Neural-network predictions for materials that may not exist (not first-principles results)

Task: estimate the ML-r2SCAN result for Li2TiOS2 (space group P-4m2).
Answer: mean longitudinal polar phonon 62.3 meV

Task: estimate the ML-r2SCAN+rVV10 and r2SCAN result for orthorhombic Sr3InP3 (space group Cmce, orthorhombic).
Answer: mean longitudinal polar phonon 30.2 meV

Q: What does ML-r2SCAN give for Y2Hf2O5S2 (space group I4/mmm)?
A: The mean longitudinal polar phonon is 61.7 meV.

Task: estimate the ML-r2SCAN result for Bi5InS8 (space group I-4).
Answer: mean longitudinal polar phonon 23.7 meV

Q: What does ML-r2SCAN give for CaIn2Se4 (space group Cccm)?
A: The mean longitudinal polar phonon is 22.8 meV.

Q: What does ML-r2SCAN give for orthorhombic UTiTa2O10 (space group Fddd, orthorhombic)?
A: The mean longitudinal polar phonon is 74.6 meV.

Task: estimate the ML-r2SCAN+rVV10 and r2SCAN result for tetragonal MnSiAg2Te2S2 (space group I-42m, tetragonal).
Answer: mean longitudinal polar phonon 27.8 meV

Q: What does ML-r2SCAN+rVV10 and r2SCAN give for trigonal Sr7Al2Se9 (space group P312, trigonal)?
A: The mean longitudinal polar phonon is 21.9 meV.

Task: estimate the ML-r2SCAN result for tetragonal AgBiOTe (space group P4/nmm, tetragonal).
Answer: mean longitudinal polar phonon 24.4 meV

Task: estimate the ML-r2SCAN result for tetragonal Sn3O4 (space group P4_2/mbc, tetragonal).
Answer: mean longitudinal polar phonon 55.1 meV

Q: What does ML-r2SCAN give for Y2InAlO6 (space group C2/m)?
A: The mean longitudinal polar phonon is 67.8 meV.

Q: What does ML-r2SCAN+rVV10 and r2SCAN give for orthorhombic Au2O(TeO3)2 (space group Pba2, orthorhombic)?
A: The mean longitudinal polar phonon is 52.8 meV.